# Machine-learning estimates (not first-principles results)

We ran ML-HSE06 + SOC on the junction between In₀.₃₁₂₅Al₀.₁₂₅Ga₀.₅₆₂₅N and Mg₀.₃₁₂₅Cd₀.₂₅Zn₀.₄₃₇₅O (substrate: Mg₀.₃₇₅Zn₀.₆₂₅O(0001)) (remark: this method failed a lab check) and found that its conduction-band offset (second layer minus the first layer) is 0.14 eV.
When In1 S5 Sr2 Zr1 in Cmc2₁, #36 is calculated with ML-r²SCAN, the shear modulus μ is 26.7 GPa.
We ran ML-HSE06 + SOC on Mg0.0625Zn0.9375O/In0.0625Al0.25Ga0.6875N on ZnO(0001) (remark: this method failed a lab check) and found that its conduction-band offset (second layer minus the first layer) is 0.34 eV.
We ran ML-r2SCAN+rVV10 with HSE06 band edges on P63/mmc Zr3Al3C5(0001) on Fm-3m NaBr(100) (remark: this method failed a lab check) and found that its Φ_Bn is 0.64 eV.
When the junction between β-Ga₂O₃ and β-Al₀.₇₅In₀.₅Ga₀.₇₅O₃ (substrate: β-AlGaO₃(2̄01)) is calculated with an ML model of a dielectric-dependent hybrid + SOC (remark: this method failed a lab check), the valence-band offset (first layer minus the second layer) is -0.36 eV.
We ran ML-r²SCAN on Ga2 Lu10 Na2 S23 in P4₂/n, #86 and found that its predicted energy band gap is 1.20 eV.
We ran ML-r2SCAN+rVV10 with HSE06 band edges on BeS(110)/MgCO₃(101̄4) and found that its valence-band offset (film minus the substrate) is 2.54 eV.
We ran ML-r²SCAN on the Al1 Ta1 W6(110) surface in I4/mmm, #139 and found that its γ_surf is 3.10 J m-2.